1. PbNi2GeO6 (R3, No. 146): ML-r²SCAN+U hole mass 6 m_e
2. alluaudite-type NaMn3(HPO4)2(PO4): ML-r²SCAN+U hole mass 12 m_e
3. Zn2CdC3N6 (P6_3/mmc, No. 194): ML-DFT (r2SCAN) hole mass 1.5 m_e
4. barium hydride bromide (BaHBr) (Cmc2_1, No. 36): ML-r²SCAN+rVV10 hole mass 2.1 m_e
5. Ce(TaO3)2F2 (Pna2_1, No. 33): ML-DFT (r2SCAN) hole mass 2.6 m_e
6. silicon nitride imide (Si2N3H) (Cmc2_1, No. 36): ML-DFT (r2SCAN) hole mass 1.9 m_e
7. FeSc(SbO4)2 (I-4m2, No. 119): ML-r²SCAN+U hole mass 2.6 m_e
8. K5Rb5Y2O8 (P321): ML-DFT (r2SCAN) hole mass 9 m_e